README: all listed values are machine-learned estimates of what the stated method would give and should not be cited as calculations or measurements. Some random noise has been added.

Q: What is the surrogate DFT-HSE06 binding energy (positive if they attract) (between neutral defects) for Sr on Si's site next to interstitial Ti in diamond cubic Si (Fd-3m)? A: 2.5 eV.
Q: What is the surrogate DFT-HSE06 association energy (positive = bound) for neutral defects for a Li interstitial defect complexed with Bi substituting for O in beta-Ga<sub>2</sub>O<sub>3</sub>? A: about 0.84 eV.
When substitutional Mg sitting between the IrGa film and the Si(111) surface (remark: an idealized interface) is treated with surrogate DFT-r2SCAN, the bulk-to-interface segregation energy is -3.3 eV.
The surrogate DFT-r2SCAN value of the bulk-to-interface transfer energy (dopant energy at the best interface site minus that in the semiconductor) for substitutional Bi located at the Si(001)/BaSi$_{6}$ boundary (remark: an idealized interface) is about -1.83 eV.
Question: For rutile-structured TiO$_{2}$(100) covered first with H at 11.8 atoms per nm² and then with Os(0001) (remark: this method failed a lab check: a work of adhesion's change between two substrates), what is the relaxed work of adhesion in surrogate r2SCAN+rVV10? Answer: 0.63 J m⁻².
